Pmmn CrSBr(001) on F-43m AlP(110) was studied in ML-r2SCAN+rVV10 (remark: this method failed a lab check), where its ideal work of separation equals 0.18 J/m2.
Within ML-r2SCAN+rVV10, VN(100) [Fm3̄m] deposited on V(100) [Im3̄m] (remark: this method failed a lab check) is found to have an ideal work of separation of 5.28 J/m2.
Within ML-r2SCAN+rVV10, GeF₂(100) [P2₁2₁2₁] deposited on SrZrO₃(010) [Pnma] (remark: this method failed a lab check) is found to have an ideal work of separation of 1.24 J/m2.
Within ML-r2SCAN+rVV10, MoN(101̄0) [P6₃mc] deposited on CaS(100) [Fm3̄m], fit 2 (remark: this method failed a lab check) is found to have an ideal work of separation of 1.01 J/m2.